This document contains no calculations or measurements, only machine-learned estimates of what each named method would give. Some random noise has been added.

Modelling the Fe$_\text{i}$-Br$_\text{Ge}$ associate in zinc blende Si$_{0.5}$Ge$_{0.5}$ (modeled as an ordered alloy) with surrogate HSE06, one finds that the binding energy (positive if they attract) (between neutral defects) is about 2.19 eV.
According to surrogate HSE06, the binding energy (positive if they attract) (between neutral defects) for a nitrogen–aluminum defect pair (NGe–AlGe) in germanium equals about 1.6 eV.
For the Ir(001)/NaF(001) boundary decorated with titanium at a dose of 4.3e14 cm^-2 (remark: not checked against measurements), the surrogate r²SCAN interfacial work of separation (both surfaces relaxed, impurity retained by the one that binds it more strongly) is about 1.02 J/m².
Method: surrogate HSE06; property: binding energy (positive if they attract) (between neutral defects); structure: the complex formed by a Ni interstitial and As-site Si in cubic gallium(III) arsenide; value: about 1.5 eV.
Surrogate HSE06 | H on O's site next to Si on O's site in rutile TiO2 (P42/mnm) | E_bind for neutral pair from neutral constituents (energy cost of separating the pair) | about -1.0 eV
For the relaxed work of separation (impurity left on the energetically preferred surface) of Sr(111) bonded to TaN-terminated Ta2N(-12-11) with magnesium impurities at 3.9e14 cm⁻² in between (remark: this method has passed no lab check, and failed one on pairs that react), surrogate r2SCAN+rVV10 yields about 1.67 J/m².
The surrogate HSE06 result for the attachment energy (one extra neutral interstitial joining a neutral cluster, positive if bound) of scandium at an interstitial site bound to a vacancy decorated with three In on adjacent substitutional sites in diamond cubic Si is 1.7 eV.
In the case of iron at an interstitial site where Mo3Ge meets SiGe(110) (remark: an idealized interface), the segregation energy (best interface site versus semiconductor bulk, negative values favour pile-up) from surrogate r²SCAN is -2.54 eV.
At the surrogate r²SCAN level, the interfacial work of separation for the Pt(001)/Hf-terminated SrHfO3(010) interface after the addition of boron at an areal density of 6.0 nm^-2 (remark: not checked against measurements) is about 1.97 J/m².
The predicted relaxed work of separation (impurity left on the energetically preferred surface) for Ru(0001) on BaO-terminated BaZrO3(001) with 5.7 oxygen atoms per square nanometre trapped beneath the film (remark: this method failed a lab check: a work of adhesion's change between two substrates), using surrogate r2SCAN+rVV10, is 0.7 J/m².
In the case of TiRu (relaxed from COD 1537946) on Si(001) with the molybdenum interstitial at the interface (remark: an idealized interface), the dopant segregation energy (best interface site relative to the semiconductor interior, negative if the interface is preferred) from surrogate r²SCAN is -2.4 eV.
Checked the surrogate HSE06 binding energy (positive if they attract) (between neutral defects) for Co on Ge's site next to interstitial Cl in diamond-cubic Ge (Fd-3m) and got about 1.0 eV.
Using surrogate HSE06, we find that the binding energy for neutral defects (energy released on pairing) for the palladium-niobium pair (Pd_i–Nb_i) in wurtzite zinc(II) oxide is 2.4 eV.
